Approximate values from a learned model for possibly hypothetical materials (not calculations)

We ran ML-r²SCAN on orthorhombic Sc13CoSn16Ge7 (#35) and found that its estimated energy gap is 0.00 eV.
We ran ML-HSE06 with spin–orbit coupling on the In0.0625Al0.8125Ga0.125N/Al0.5Ga0.5N interface grown on GaN(0001) (remark: this method failed a lab check) and found that its hole barrier from In0.0625Al0.8125Ga0.125N into Al0.5Ga0.5N is -0.15 eV.